## Li2CrAlS4 [I-42m, tetragonal]
ML-r2SCAN results
transverse sound velocity: 3.16 km/s

## SrYNaS3 [Cmcm, orthorhombic]
ML-r2SCAN results
transverse sound velocity: 2.68 km/s